crystal & symmetry & system & theory & remark & result \\
\hline
orthorhombic ordered ZnGa₁.₅Al₀.₅ & Cmmm & - & ML-r2SCAN & - & estimated E_gap 0.00 eV \\
orthorhombic TaAgNa₂S₄ & Fddd & (001) facet & ML-r2SCAN & - & γ_surf 0.18 J/m2 \\
orthorhombic CrAlS₃ & Pnma & - & ML-r2SCAN & - & r2SCAN high-frequency relative permittivity 5.98 \\
monoclinic ordered In₀.₇₅Al₀.₂₅N & Cm & H at an interstitial site & ML-HSE06 & further charges may be stable & ε(+/0) − E_v 1.39 eV \\
β-Ga₁.₇₅In₀.₂₅O₃/β-Al₀.₂₅In₀.₅Ga₁.₂₅O₃ heterostructure, coherently strained to (010)-oriented β-Al₀.₅Ga₁.₅O₃ & - & - & an ML model of a dielectric-dependent hybrid+SOC & this method failed a lab check & valence band offset of β-In₀.₂₅Ga₁.₇₅O₃ with respect to β-Al₀.₂₅In₀.₅Ga₁.₂₅O₃ -0.18 eV \\
PtZn contact to InGaP₂ (001) & - & - & ML-r2SCAN & - & interface energy per unit area 0.76 J/m2 \\
tetragonal LaMgH₅ & I4₁md & - & ML-r2SCAN & - & hole eff. mass 0.61 m0 \\
ScAu contact to β-Ga₂O₃ (100) & - & - & ML-r²SCAN with HSE06 band edges & this method failed a lab check & n-type Schottky barrier 0.04 eV \\
tetragonal Zr₂Hf₃Si₄ & P4₁2₁2 & - & ML-r²SCAN, quasi-harmonic to first order & - & mean linear thermal expansion coefficient at room temperature from r2SCAN 7.4 ppm/°C \\
gallium strontium oxynitride glass (Sr/(Ga+Sr) = 0.33, N/(N+O) = 0.23) & - & - & an ML model of a learned potential & - & density 4.34 g/cm3 \\
yttrium tungsten aluminum oxynitride glass (W/(Y+W+Al) = 0.38, Al/(Y+W+Al) = 0.06, N/(N+O) = 0.3) & - & - & ML-r²SCAN+rVV10 & a learned potential made the glass & Young's modulus (Y) 98 GPa \\
orthorhombic BeLiAsO₄ & Imma & (001) facet & ML-r2SCAN & - & γ_surf 0.82 J/m2 \\
tetragonal Ga₈In₇Sc₇Si₂Sb & P4/nmm & - & ML-r²SCAN+rVV10 & - & unscreened plasma frequency 4.15 eV \\
crystalline MoW on an amorphous HfO₂ substrate & - & - & ML-r2SCAN & a learned potential made the glass; this method failed a lab check & effective work function (EWF) 3.95 eV \\
TiAl (101) in contact with BaO-terminated cubic perovskite-type BaTiO₃ (001) & - & - & ML-r²SCAN+rVV10 & this method failed a lab check & interfacial work of separation 0.96 J/m2 \\
monoclinic H₂₁C₁₅N₁₇O₉ & C2/c & - & ML-r²SCAN0 & - & high-frequency dielectric constant 2.64 \\
B₀.₄₇Al₀.₂₆Si₀.₂₁P₀.₀₆O₁.₆₇ glass & - & - & ML-r2SCAN & a learned potential made the glass & static dielectric constant 4.27 \\
Sr3ZnSi2Ni & Cm & (31-2) surface & ML-r2SCAN & - & work function 3.00 eV \\
tetragonal Ag₃GeF₇ & P4/mbm & - & ML-HSE06 & - & high-frequency dielectric constant 2.61 \\
triclinic C₁₆H₁₅N₃ & P1̄ & - & ML-r2SCAN & - & high-frequency dielectric constant 3.07 \\
hexagonal FeCu₄Sr & P6̄m2 & (213̄2) facet & ML-r2SCAN & - & γ_surf 1.19 J/m2 \\
Cd₀.₄₃₇₅Mg₀.₅₆₂₅S₀.₅Se₀.₅/In₀.₅Al₀.₂₅Ga₀.₂₅P heterostructure, coherently strained to (001)-oriented GaAs & - & - & ML-HSE06+SOC & this method failed a lab check & valence band offset of Cd₀.₄₃₇₅Mg₀.₅₆₂₅S₀.₅Se₀.₅ with respect to In₀.₅Al₀.₂₅Ga₀.₂₅P -0.91 eV \\
Ba₀.₅₈Bi₀.₄₂O₁.₂₁ glass & - & - & ML-r²SCAN with HSE06's shift & a learned potential made the glass; this method failed a lab check & estimated Tauc optical gap 3.16 eV \\
orthorhombic ordered Ge₀.₇₅Si₀.₂₅O₂ & Cmmm & V_Si migration, ion charge: 2, path: the easiest & ML-r²SCAN on a learned potential's paths & - & diffusion barrier 3.13 eV \\
In₀.₂₅Al₀.₇₅As₀.₂₅P₀.₇₅/Ga₀.₇₅Al₀.₂₅As heterostructure, coherently strained to (001)-oriented GaAs & - & - & ML-HSE06+SOC & this method failed a lab check & conduction band offset of Al₀.₂₅Ga₀.₇₅As with respect to In₀.₂₅Al₀.₇₅As₀.₂₅P₀.₇₅ 0.18 eV \\
tetragonal tellurium disulfide & P4₁2₁2 & - & ML-r2SCAN & - & average linear thermal expansivity at room temperature 21.8 ppm/°C \\
hexagonal Pt₂Ir₅Bi₅Y₃ & P6 & - & ML-r2SCAN & - & unscreened plasma frequency 2.28 eV \\
orthorhombic Ni₁₂LaB₆ & Cmc2₁ & - & ML-r2SCAN & - & formation energy -0.36 eV atom⁻¹ \\
InGaO₃ (112̄0) deposited on LaP (100) & - & - & ML-r²SCAN+rVV10 & this method failed a lab check & interfacial work of separation 1.58 J/m2 \\
monoclinic GaSO₅H & C2/c & - & ML-r2SCAN & - & m_e* 0.49 m0 \\
LiZnRhF6 & P-31c & - & ML-HSE06 & - & estimated E_gap 4.50 eV \\
Ge₀.₃₃Si₀.₁₈Te₀.₁₅Se₀.₃₄ glass & - & - & ML-r²SCAN+D3 & a learned potential made the glass & estimated band gap (tail states excluded) 1.37 eV \\